## Li5Bi2Fe3O10 [P1]
ML-r2SCAN+U results
mean electron effective mass: 6 m_e

## K2LiNaSe6Th2 [I41md]
ML-r2SCAN+rVV10 results
mean electron effective mass: 0.8 m_e